Formula & Space group & Case & Theory & Remark & Result \\
\hline
RbCdCeBr$_6$ & No. 163 & - & ML-r²SCAN+U & - & E$_f$ -1.78 eV atom⁻¹ \\
β-Al$_{0.75}$In$_{0.5}$Ga$_{0.75}$O$_3$/β-Al$_{0.25}$Ga$_{1.75}$O$_3$ heterostructure grown on β-In$_{0.5}$Ga$_{1.5}$O$_3$(010) & - & - & an ML model of a dielectric-dependent hybrid with spin–orbit coupling & this method failed a lab check & valence-band edge of β-Al$_{0.75}$In$_{0.5}$Ga$_{0.75}$O$_3$ above that of β-Al$_{0.25}$Ga$_{1.75}$O$_3$ -0.07 eV \\
amorphous Ta$_{0.79}$Hf$_{0.17}$Al$_{0.04}$O$_{2.375}$ & - & - & ML-r²SCAN with HSE06's shift & a learned potential made the glass; this method failed a lab check & estimated optical band gap (Tauc) 4.73 eV \\
amorphous Hf$_{0.47}$Si$_{0.29}$Al$_{0.12}$Lu$_{0.12}$O$_{1.88}$ & - & - & ML-r²SCAN+rVV10 & a learned potential made the glass & density ρ 6.65 g/cm3 \\
Ca$_3$InP$_3$ & No. 62 & oxygen at the phosphorus position, defect formation energy minimized over growth conditions & ML-r²SCAN with HSE06 band edges & further charges may be stable & midgap formation energy 1.50 eV \\
C10H7BF2N2O2 & P-1 & - & ML-r²SCAN+rVV10 & - & E$_f$ -0.52 eV atom⁻¹ \\
amorphous La$_{0.71}$Al$_{0.29}$O$_{1.5}$ & - & - & ML-r²SCAN with HSE06's shift & a learned potential made the glass; this method failed a lab check & estimated optical band gap (Tauc) 5.26 eV \\
a-Si$_{27.1}$Mg$_{5.3}$La$_{3.2}$O$_{64.3}$ & - & - & ML-HSE06 & a learned potential made the glass & estimated band gap including tail states 5.67 eV \\
SrAu$_4$ClF$_{12}$ & No. 143 & - & ML-r²SCAN and r²SCAN+rVV10 & - & high-frequency dielectric constant 3.38 \\
CoNiBi(011) & No. 44 & - & ML-r²SCAN & - & surface energy σ 0.56 J m⁻² \\
scandium nitride (ScN) & No. 225 & sulfur at the nitrogen position, defect formation energy minimized over growth conditions & ML-r²SCAN with HSE06 band edges & further charges may be stable & midgap formation energy 0.55 eV \\
copper (Cu) & No. 225 & Co in dilute solid solution & ML-r²SCAN & - & solution energy E$_{sol}$ (elemental solute reference) 0.53 eV \\
single-layer GaTe supported on Rh(110) & - & - & ML-r²SCAN+rVV10 with HSE06 band edges & this method failed a lab check & n-type barrier height 0.86 eV \\
La$_6$Rh$_{23}$C & No. 152 & - & ML-r²SCAN & - & resistivity ρ at 300 K 81 uOhm cm \\
amorphous C54Al46 oxide & - & - & ML-r²SCAN+rVV10 & a learned potential made the glass & density ρ 2.75 g/cm3 \\
NiIn & Pm-3m & (110) surface & ML-r²SCAN & - & r²SCAN ΔE$_{ads}$(F) -0.32 eV \\